Machine-learning estimates, not calculations

I4/mmm TiH2 (101) grown on Pm-3m YAg (100) by ML-estimated r2SCAN+rVV10 → work of separation 2.16 J/m²
Pca21 PtGeSe(010) on F-43m CuI(100) by ML-estimated r2SCAN+rVV10 → work of separation 0.56 J/m²
P63/mmc Mo2GaC (0001) grown on I4/mcm Co2B (211) by ML-estimated r2SCAN+rVV10 → work of separation 5.47 J/m²
P63/mmc Ti (10-11) grown on P-3m1 NiTe2 (0001) by ML-estimated r2SCAN+rVV10 → work of separation 2.72 J/m²